Machine-learned estimates follow: all values approximate what the named method would give, and none is a calculation or measurement. Some random noise has been added.

When a vacancy whose nearest neighbours include one Se and one C in Ge (Fd-3m) is treated with ML-estimated HSE06, the total binding energy (energy released on assembling the neutral cluster from isolated neutral defects) is 2.61 eV.
For the complex formed when C at an interstitial site joins the Bi4V cluster in Si (Fd-3m) (remark: all defects neutral), the interstitial trapping energy expected from ML-estimated HSE06 is 0.95 eV.
For reference, the ML-estimated HSE06 total cluster binding energy for a single P2In2V defect in germanium (remark: all defects neutral) is 4.51 eV.
The ML-estimated HSE06 pair dissociation energy (energy needed to split the neutral pair into isolated neutral defects) for the P_Si substitutional defect and the Li-on-Si substitution on neighbouring sites in Si (Fd-3m) is 2.2 eV.
